ML-r2SCAN+rVV10 gives a neutral Ge vacancy defect in AsGeTe$_3$ [R-3, rhombohedral] (Ge-rich) a unrelaxed formation energy of 2.19 eV.

ML-r2SCAN+rVV10 gives a neutral Bi vacancy defect in Bi$_2$Se$_5$Si [C2/m, monoclinic] (Bi-rich) a unrelaxed formation energy of 3.78 eV.

ML-r²SCAN predicts that a neutral F vacancy defect in BaF$_2$La$_2$O$_6$Zn$_3$ [P-3, trigonal] (F-rich) has a unrelaxed formation energy of 6.2 eV.

ML-r²SCAN predicts that a neutral Ge vacancy defect in Ge$_2$Pd$_3$ [Cmcm, orthorhombic] (Ge-rich) has a unrelaxed formation energy of 1.62 eV.

ML-r²SCAN predicts that a neutral Ba vacancy defect in Ag$_3$Ba [Pmmn, orthorhombic] (Ba-rich) has a unrelaxed formation energy of 2.84 eV.

ML-r²SCAN predicts that a neutral B vacancy defect in B$_6$GeTa$_4$WZn [R3, rhombohedral] (B-rich) has a unrelaxed formation energy of 1.19 eV.

ML-r²SCAN predicts that a neutral Ba vacancy defect in BaHo$_2$O$_5$Pd [P4/mbm, tetragonal] (Ba-rich) has a unrelaxed formation energy of 8.7 eV.

ML-r2SCAN+rVV10 gives a neutral S vacancy defect in CS$_3$Ti [Pnma, orthorhombic] (S-rich) a unrelaxed formation energy of 2.38 eV.

ML-r²SCAN predicts that a neutral V vacancy in VTe [Pnma] (V-rich) has a unrelaxed formation energy of 0.84 eV.

ML-r2SCAN+rVV10 gives a neutral Cl vacancy defect in Cd$_3$Cl$_{16}$Li$_{10}$ [P-31m, trigonal] (Cl-rich) a unrelaxed formation energy of 4.21 eV.

ML-r2SCAN+rVV10 predicts that a neutral Pt vacancy defect in La$_6$Pa$_2$Pt$_3$Sc$_2$ [Pmmm, orthorhombic] (Pt-rich) has a unrelaxed formation energy of 3.57 eV.

ML-r2SCAN+rVV10 gives a neutral Ga vacancy defect in C$_{14}$H$_8$Ga$_2$N$_6$O [C2/c, monoclinic] (Ga-rich) a unrelaxed formation energy of 9.6 eV.

ML-r²SCAN gives a neutral Al vacancy defect in AlNaSe$_2$ [I-42d, tetragonal] (Al-rich) a unrelaxed formation energy of 6.0 eV.

ML-r²SCAN predicts that a neutral Se vacancy defect in Na$_2$O$_5$Se$_2$ [P2$_1$/m, monoclinic] (Se-rich) has a unrelaxed formation energy of 7.2 eV.

ML-r2SCAN+rVV10 predicts that a neutral Si vacancy in Si2SeS3 [P-6m2] (Si-rich) has a unrelaxed formation energy of 6.2 eV.

ML-r²SCAN predicts that a neutral Si vacancy defect in SiW [P2$_1$3, cubic] (Si-rich) has a unrelaxed formation energy of 3.23 eV.